InSn₂S₄ (0001) (space group R3̄m, #166) by ML-r2SCAN+rVV10 => work function 5.54 eV
Ag with Mg in solid solution (400 K) by ML-r2SCAN => free energy of segregation to grain boundaries -0.16 eV
BaHf₃Mn₃AlSi₄B₁₂ (space group P1, #1) by ML-r2SCAN => bulk modulus 144 GPa
Hf₂Si(211) (I4/mcm) deposited on InAs(100) (F4̄3m) by ML-r2SCAN+rVV10 with HSE06 band edges (remark: this method failed a lab check) => electron barrier -0.13 eV